Estimated by a model fitted to DFT

film of PbZrO3(001) (Pbam) on KH(100) (Fm-3m) / ML-r²SCAN+rVV10 / work of separation: 1.51 J/m²
P4/mbm Mo3B2(201) on Fm-3m LiI(100) / ML-r²SCAN+rVV10 (remark: this method failed a lab check: work of separation) / work of separation: 0.71 J/m²
Pm-3m LaZn(100) on Cmcm ScGe(111) / ML-r²SCAN+rVV10 / work of separation: 2 J/m²
RuAl(110) on MoSi2(101) (molybdenum disilicide structure) / ML-r²SCAN+rVV10 (remark: this method has passed no lab check, and failed one on pairs that react) / work of separation: 4 J/m²